Rough figures, taken from calculations and perturbed at random

Q: What does approximate HSE06 give for a C–Al defect pair (CSi–AlSi) in 4H-silicon carbide?
A: The transition level below conduction band (0/-1) is 2.31 eV.

Task: estimate the approximate r2SCAN result for diffusion of the Ti(Hf)-V(Hf) complex in monoclinic hafnium oxide (P21/c, monoclinic) (net charge -4).
Answer: migration barrier (along [0 0 1]) 2.52 eV

Q: What does approximate HSE06 give for a vacancy–Be defect pair (VO–BeGa) in beta-gallium oxide?
A: The transition level above valence band (+1/-1) is 3.91 eV.

Task: estimate the approximate r2SCAN result for migration of the F interstitial in zinc-blende ZnTe (F-43m, cubic) (singly negative).
Answer: migration barrier (in all three dimensions) 0.97 eV